Estimates, from a fitted model

# ML-estimated volume modulus [GPa]; ML-estimated shear modulus [GPa]
Li0.85S0.15 = 21, 10.4
Ti3Si0.19Ge0.81C2 = 180, 133
BiCuO₂Br = 49, 24.0
Al0.24Fe0.76O2H = 150, 70
K2CdI4 = 11, 5.2
BaFe₂F₈ (barium iron fluoride) = 45, 26.0
S4Sb2.33Si9.67 = 44, 28.1
BaLiGaN₂ (barium lithium gallium nitride) = 90, 56
YI₀.₅Br₀.₅O = 37, 24.2
CdNbTe₂CI₂ = 22, 11.5
K₀.₃Na₀.₇FO₃ = 21, 9.9
Cs4RbLiGa2Cl12 = 16, 7.7
YCo₄Ge₁₂ (yttrium cobalt germanide) = 120, 65
Mn₃Se₄O₁₀Cl₂ = 41, 20.5
Au₀.₅Pd₀.₅Te₂ (gold palladium telluride) = 52, 23.3
NbCoSi = 220, 129
Gd₃Fe₂Ga₃O₁₂ (gadolinium iron gallium oxide) = 170, 76
Ag₅B₆ (silver boride) (Cmmm, #65) = 130, 57
HCrO = 80, 52
Cs₀.₈₃Fe₁.₇₂P₀.₀₆Se₁.₉₄ (I4/mmm, #139) = 23, 12.8
FeSb (iron antimonide) = 80, 57
Ni₀.₆₈Zn₀.₃₂O (nickel zinc oxide) = 180, 77
EuCdSi (europium cadmium silicide) = 50, 33.7
NaAlC3O8 (P-1) = 41, 27.1
Ni4Sb5.69Si6.31 = 100, 48.5
KSe₃ (potassium selenide) = 16, 9.3
Cd₀.₉₉Co₀.₀₁CO₃ = 100, 35.1
Co₇Sb₃ (cobalt antimonide) = 130, 52
La₃Co₂O₇ (lanthanum cobalt oxide) = 140, 64
Al₂As₄O₁₃ = 64, 48.1
Zr₀.₉₈Y₀.₀₂O₁.₉₇₁ (zirconium yttrium oxide) = 180, 91
SnSb₂Ho₄ (R-3m, #166) = 67, 35.8